These calculated values have been blurred a little, so none is exact

Q: What does approximate r²SCAN give for vanadium migration by the interstitial mechanism in WSe2 (P63/mmc) (bulk 2H, charge +2, unpaired electrons: 3) (remark: r2SCAN's barrier changed by -0.15 eV from the smaller supercell to the larger, so it may not be converged in the cell's size; In r2SCAN, at the lowest form or the saddle, the supercell's whole layers have slid past each other by 0.3 Å, which one atom in a real crystal can't cause, so the real barrier may differ)?
A: The migration energy in the (0 0 1) plane is 0.8 eV.

Task: estimate the approximate HSE06 result for interstitially diffusing S with charge 0 in θ-Al2O3.
Answer: rate-limiting migration barrier (along [0 1 0]) 0.05 eV

Task: estimate the approximate r2SCAN result for substitutional Zn on the Ta sublattice diffusing with a Ta vacancy in TaC (rock-salt) (remark: The lowest form has the vacancy as far from the guest as the definition allows, so they may repel, and be kept together only by the definition).
Answer: migration barrier (in all three dimensions) 4.72 eV

Task: estimate the approximate r2SCAN result for C_O with a neighbouring V_O carrying total charge 0 in bixbyite Sc2O3.
Answer: migration enthalpy (in all three dimensions) 2.43 eV

Task: estimate the approximate r2SCAN result for interstitial He atoms in hcp Ti.
Answer: migration barrier (in all three dimensions) 0.16 eV

Task: estimate the approximate r2SCAN result for Cr_Ni with a neighbouring V_Ni in fcc Ni.
Answer: migration energy (in all three dimensions) 1.16 eV

Task: estimate the approximate r2SCAN result for Ag_int with charge 0 in SiO2 (P3221) (α-quartz, unpaired electrons: 1) (remark: The lowest form's or the saddle's largest moves, in the smaller cell and then in HSE06, add up to over 0.8 Å, so HSE06's value is less sure).
Answer: migration barrier (along [0 0 1]) 0.31 eV

Q: What does approximate HSE06 give for interstitial Hf in charge state +4 in LaAlO3 (R-3c) (rhombohedral) (remark: In r2SCAN a form with the displaced host atom further from the guest, or the host further rearranged, lies up to 0.5 eV below the lowest compact form)?
A: The long-range migration barrier (in all three dimensions) is 3.63 eV.

Q: What does approximate HSE06 give for N migration by the interstitial mechanism in BAs (F-43m) (zinc-blende, charge -1)?
A: The kinetic barrier to long-range diffusion (in all three dimensions) is 1.66 eV.

Q: What does approximate HSE06 give for mobile interstitial Ni [+1] in cuprite Cu2O (unpaired electrons: 1)?
A: The energy barrier for diffusion (excluding formation) (in all three dimensions) is 0.1 eV.

Task: estimate the approximate r2SCAN result for diffusing Cu interstitials [0] in C (Fd-3m) (diamond-cubic, unpaired electrons: 1).
Answer: energy barrier for diffusion (excluding formation) (in all three dimensions) 0.52 eV

Q: What does approximate r2SCAN give for interstitially diffusing Cu with charge 0 in Si (Fd-3m) (diamond-cubic, unpaired electrons: 1) (remark: At the lowest form or the saddle a carrier is only weakly bound, and spreads over much of the supercell)?
A: The long-range migration barrier (in all three dimensions) is 0.15 eV.

Q: What does approximate HSE06 give for O migration by the vacancy mechanism in SiC (F-43m) (3C, on C's site, paired with a vacancy of C, charge +2)?
A: The migration enthalpy (in all three dimensions) is 4.87 eV.

Q: What does approximate r2SCAN give for Rh-site Mn with an adjacent Rh vacancy in fcc Rh?
A: The migration barrier (in all three dimensions) is 1.52 eV.

Task: estimate the approximate r2SCAN result for N migration by the vacancy mechanism in Y2O3 (Ia-3) (bixbyite, on O's site, paired with a vacancy of O, charge +1).
Answer: migration enthalpy (in all three dimensions) 2 eV

Task: estimate the approximate HSE06 result for interstitially diffusing Be in the +2 charge state in Si2N2O (Cmc21) (orthorhombic).
Answer: migration enthalpy (along [0 0 1]) 1.28 eV

Q: What does approximate HSE06 give for substitutional Zn on the La sublattice diffusing with a La vacancy, q = -4 in La2O3 (P-3m1) (hexagonal) (remark: The guest and the vacancy have formal charges of one sign, so they may repel, and be kept together only by the definition)?
A: The migration barrier (within the (0 0 1) plane) is 1.69 eV.